Estimates, from a fitted model

Columns: ML-estimated elastic constant C11 [GPa]; ML-estimated thermal conductivity λ [W/(cm K)]; ML-estimated Debye θ [K]
CdHgI4: 23.0 0.00471 102
RbCoBr3: 29.7 0.0086 141
InSb0.02P0.98: 96 0.283 298
Li2FePt3: 211 0.344 262
V0.91Cr0.09: 257 0.241 407
ZrGe (P213): 233 0.140 416
Sm0.1Tb0.9: 65 0.063 161
Sn2PdF6: 44.4 0.0145 210
NdPt2B2C: 305 0.133 356
B2Ru3: 494 0.242 509
CuPdCl4: 37.7 0.0228 169
ScP2Ni2C: 286 0.107 477
SnW2O8: 126 0.0447 311
La2Bi: 82 0.0436 181
Tl3CsCdCoCl8: 36.1 0.00454 155
Co0.444Ni0.296Fe0.18Mg0.08Ga1.99O4: 261 0.0467 547
Cs2TlInF6: 69 0.0079 197
MoS1.94O0.06: 239 0.62 311
Nb2P3 (P-3m1): 273 0.134 526
Ti0.85Ta0.15B1.97: 654 0.82 1030
Mn2.43Fe0.47Ca0.12Al1.98Si2.7Ge0.3O12: 301 0.0386 711
CaAs12Ru4: 216 0.0348 358
Mn0.9604Co0.0196Mg0.01Ca0.01CO3: 222 0.0410 526
Ca2.99Mg0.01Fe1.9Al0.1Si3O12: 285 0.072 727
Hf3Zr2C5: 481 0.334 605